Estimated by a model fitted to DFT

Q: What does ML-estimated r2SCAN give for interstitial Li in charge state +1 in InGaAs2 (P-4m2) (ordered zinc-blende)?
A: The migration barrier is 0.47 eV.

Q: What does ML-estimated HSE06 give for mobile interstitial N in charge state -3 in Cu2O (cuprite)?
A: The migration barrier is 0.94 eV.

Q: What does surrogate r2SCAN give for mobile interstitial P with charge +3 in crystalline InGaZnO4, with Ga and Zn ordered in rows?
A: The migration barrier is 1.76 eV.

Task: estimate the surrogate r2SCAN result for substitutional Nb on the C sublattice diffusing with a C vacancy in the +1 charge state in SiC (4H).
Answer: energy barrier for diffusion (excluding formation) 5.81 eV

Task: estimate the surrogate HSE06 result for Sb on the B site paired with a B vacancy in the +1 charge state in BAs (F-43m) (zinc-blende).
Answer: migration enthalpy 4.48 eV

Task: estimate the estimated HSE06 result for interstitial Hf atoms in charge state +4 in SnO (P4/nmm) (tetragonal).
Answer: kinetic barrier to long-range diffusion 1.29 eV

Q: What does surrogate r2SCAN give for the interstitial Ta atom with charge +2 in SnO2 (P42/mnm) (rutile)?
A: The migration enthalpy is 1.46 eV.

Task: estimate the ML-predicted r2SCAN result for the -3 state of the interstitial N atom in zinc-blende InP.
Answer: migration enthalpy 1.62 eV

Task: estimate the estimated r2SCAN result for the +1 state of the interstitial Ta atom in zircon, ZrSiO4.
Answer: activation energy for migration 0.88 eV

Q: What does ML-r2SCAN give for the interstitial Mo atom [+3] in ZrO2 (monoclinic)?
A: The migration barrier is 2.49 eV.

Q: What does ML-predicted r2SCAN give for the -1 state of mobile interstitial I in In2O3 (bixbyite)?
A: The activation energy for migration is 1.65 eV.

Task: estimate the surrogate r2SCAN result for Zr in interstitial configuration in the 0 charge state in AlAs (zinc-blende).
Answer: migration enthalpy 1.77 eV